Values estimated by a neural network for real and hypothetical materials (not simulated directly).

When CaTi12SO23 (space group P6_3mc) is calculated with ML-DFT (r2SCAN), the estimated electronic band gap is 0.16 eV. When Ba2ZnSn (space group Fm-3m) is calculated with ML-DFT (r2SCAN), the estimated electronic band gap is 0.05 eV.